Machine-learning estimates, not calculations

Compound	Symmetry	System	Theory	Remark	Result
monoclinic ZrO2	P21/c	Si on Zr's site next to W on Zr's site	ML-predicted HSE06	-	E_bind ((Si_Zr-W_Zr)[0] from Si_Zr[0] + W_Zr[0], energy released on pairing) 0.13 eV
alpha-Al2O3	R-3c	Lu on Al's site next to Zr on Al's site	estimated HSE06	shallow levels aren't counted	(−2/−1) level relative to the valence band maximum 7.92 eV